Estimates for ideal, clean interfaces

surrogate r2SCAN+rVV10 predicts that Pm-3m ErMg(111) on Pm-3m TmTl(110) has an ideal work of separation (W$_{sep}$) of 2.07 J/m2.
surrogate r2SCAN+rVV10 gives an Al(001)/Ta-ended ε-Fe2N-structured Ta$_{2}$N(0001) stack (remark: this method has passed no lab check, and failed one on pairs that react) a separation work of 4.29 J/m2.
surrogate r2SCAN+rVV10 gives I-4 Ni3P(100) on Pm-3m PrMg(100) an ideal work of separation (W$_{sep}$) of 3.42 J/m2.
surrogate r2SCAN+rVV10 predicts that an Ag(001)/olivine-structured BeAl$_{2}$O$_{4}$(101) stack (remark: this method failed a lab check: a work of adhesion's change between two substrates) has a separation work of 0.85 J/m2.
surrogate r2SCAN+rVV10 gives an Y(0001)/wurtzite-structured ZnO(10$\bar{1}$0) stack (remark: this method failed a lab check: a work of adhesion's change between two substrates) a separation work of 2.42 J/m2.
surrogate r2SCAN+rVV10 predicts that the cubic Ra(110)/cubic FeNi$_{3}$(100) interface has an ideal work of separation (W$_{sep}$) of 1.96 J/m2.
surrogate r2SCAN+rVV10 predicts that an Al(111)/Si-ended A15-structured V$_{3}$Si(111) stack (remark: this method has passed no lab check, and failed one on pairs that react) has a separation work of 2.83 J/m2.
surrogate r2SCAN+rVV10 predicts that the cubic Co$_{2}$MnAl(100)/tetragonal Ca$_{4}$Sb$_{2}$O(001) interface (remark: this method failed a lab check: work of separation) has an ideal work of separation (W$_{sep}$) of 1.47 J/m2.